Machine-learning estimates for real and hypothetical materials (not calculations):

| crystal | symmetry | method | remark | r2SCAN gap with the coupling [eV] |
|---|---|---|---|---|
| TcNa5S6 | C2/m | ML-r²SCAN + SOC | - | 0.60 |
| C18H16Ca2 | P-1 | ML-r²SCAN + SOC | - | 3.29 |
| AgGeRhO4 | Imma | ML-r²SCAN + SOC | - | 1.13 |
| TeI2 | P1 | ML-r²SCAN + SOC | - | 0.91 |
| LuHI2 | R3m | ML-r²SCAN + SOC | - | 3.06 |
| GeAsI5Br2 | P63/m | ML-r²SCAN + SOC | - | 1.53 |
| In2Nd2BaO7 | P42/mnm | ML-r²SCAN + SOC | 4f levels left out | 3.15 |
| C15H12O4 | P21 | ML-r²SCAN + SOC | - | 2.75 |
| GaH4SiH2O2Ga | Ibam | ML-r²SCAN + SOC | - | 4.77 |
| Zr2K3P5S18 | Cc | ML-r²SCAN + SOC | - | 2.25 |
| KGa(SO4)2 | C2/m | ML-r²SCAN + SOC | - | 5.53 |
| W2Si3O12 | P1 | ML-r²SCAN + SOC | - | 3.09 |